At the ML-DFT-r2SCAN level, YVAs2 (space group R-3m) shows an estimated bandgap of 0.00 eV. According to ML-r2SCAN+rVV10, Rb2GeS3 (space group C2/m) (remark: without LO-TO splitting) has a highest phonon wavenumber at q = 0 (without LO–TO splitting) of 441 cm-1. At the ML-DFT-r2SCAN level, a-Ta0.55Si0.45O1.889N0.258 (remark: a learned potential made the glass) shows an estimated E_gap (incl. tail states) of 2.98 eV. According to ML-DFT-r2SCAN, Y2Ag2Te5Mo3O23(30-2) surface (space group C2) has a surface energy σ of 0.46 J m-2. At the ML-r2SCAN with HSE06 band edges level, the H vacancy in C8H10O4 (space group I4_132) (in the growth that favours it most) (remark: further charges may be stable) shows an energy of defect formation with the Fermi level at the gap centre of 1.67 eV. At the ML-DFT-r2SCAN level, CuNbO3F (space group P-1) (at 300 K) shows a lattice thermal conductivity κ_pure of isotopically pure material of 7.0 W/mK. At the ML-HSE06 with spin–orbit coupling level, the GaAs1−xPx (x = 0.1875)–ZnS0.3125Se0.5625Te0.125 heterointerface, (001) orientation, at the in-plane lattice constant of Ge (remark: this method failed a lab check) shows a VBO (GaAs0.8125P0.1875 relative to ZnS0.3125Se0.5625Te0.125) of 0.69 eV. According to ML-r2SCAN+U, Ta6Si2O13 (space group P-1) has a bulk elastic modulus of 156 GPa.